Estimates, from a fitted model

Columns: ML-estimated v_T [km/s]; ML-estimated θ_D [kelvins]; ML-estimated atomic volume [Å³]
Li0.33InCu0.67Te2 = 1.72 190 30
Hg0.21Fe0.84Te = 1.62 170 24
NaZn4P3 = 2.61 310 18.9